Estimates from a network trained on simulations (not calculations).

[ML-r²SCAN+rVV10] ScAlN₂ (010) [wurtzite (10-10)]/hexagonal MoTe₂ (0001): interface dipole = -0.74 eV
[ML-r²SCAN with HSE06 band edges] WO₃ in P1̄, Wᵢ center, in the growth that favours it most (remark: further charges may be stable): formation energy with Fermi level at valence band top (charge +1) = 0.02 eV